ML-r2SCAN gives (U,Ta)O_x-inserted amorphous SiO2/HfO2 (inserted cations: 75% U, 25% Ta) (remark: a learned potential made the glass; this method failed a lab check; the HfO2 is largely crystalline) a ΔVt of -0.26 V.